Values estimated by a neural network for known or invented materials (not simulated directly):

Calculations on orthorhombic Bi2(SeO4)(WO3)2 (Pmn21, #31) with ML-DFT-HSE06 yield an estimated smallest direct gap including spin–orbit coupling (SOC) of 3.4 eV.
Calculations on monoclinic Ho3AlZn9Re2Si2 (P21/c, #14) with ML-DFT-r2SCAN yield a density of states at the Fermi energy including spin-orbit interaction of 0.33 per eV per atom.
With ML-r2SCAN+SOC, we obtain for Sr4ZnCdSb2S3 (P21) a valence-band spin-splitting energy of 2.6 meV.
With ML-r2SCAN+rVV10, we obtain for tetragonal YMgBi2 (P4/nmm, #129) a reflectivity (450 nm) of 55 %.